Within ML-r²SCAN, TaVIr6 (P4/mmm) is found to have an unscreened plasma frequency of 5.28 eV.